Learned estimates of DFT results (not first-principles results):

InAlSb (31.25% In)/InSb heterojunction, coherently strained to (001)-oriented InAs by ML-HSE06 + SOC (remark: this method failed a lab check) -> conduction band lineup (InSb measured from In$_{0.3125}$Al$_{0.6875}$Sb) -0.60 eV
YIr/AlAs(001) by ML-r2SCAN -> interfacial energy 0.01 J m-2
V$_3$Si/CdS(10$\bar{1}$0) by ML-r2SCAN -> interfacial energy 0.57 J m-2
La$_3$In$_{13}$O$_{24}$ (C2, no. 5), at 300 K by ML-r2SCAN -> isotope-pure lattice thermal conductivity (LTC) 4.0 W m⁻¹ K⁻¹
Pb$_7$H$_5$KO$_5$Mo (P$\bar{1}$, no. 2) by ML-r²SCAN and r²SCAN+rVV10 -> low-frequency dielectric constant 14.7
Bi$_2$O$_2$Te(103) on top of LaOF(100) by ML-r²SCAN+rVV10 (remark: this method failed a lab check) -> W$_{sep}$ 0.84 J m-2
ScPd/ZnSe(001) by ML-r²SCAN with HSE06 band edges (remark: this method failed a lab check) -> n-type SBH 0.66 eV
GdGeSi$_2$(041) slab (Cmcm, no. 63) by ML-r2SCAN -> surface energy γ 0.85 J m-2
AlNb on amorphous HfSiO4 by ML-r2SCAN (remark: a learned potential made the glass) -> work of separation W$_{sep}$ without relaxation 1.23 J m-2
Fdd2 Sr3As4(010) on P-4m2 AlGaAs2(112) [zincblende (110)] by ML-r²SCAN+rVV10 with HSE06 band edges -> valence band lineup (Sr$_3$As$_4$ measured from AlGaAs$_2$) 0.28 eV
lithium azide (Pa$\bar{3}$, no. 205), V$_{\mathrm{N}}^{0}$ center, N-rich by ML-r2SCAN -> formation energy E$_f$ 0.88 eV
melt-quenched amorphous Nb$_{0.85}$Ta$_{0.09}$Ge$_{0.06}$O$_{2.47}$ by ML-r²SCAN+rVV10 (remark: a learned potential made the glass) -> formation energy per atom (E$_{form}$) -2.80 eV atom⁻¹